1. cubic Al1 Ga7 Sb8 [F-43m, No. 216], vanadium incorporated on the Sb sublattice, at the defect's most favorable μ limit: ML-r2SCAN+rVV10 with HSE06 band edges (remark: further charges may be stable) formation energy with Fermi level in mid gap 2.09 eV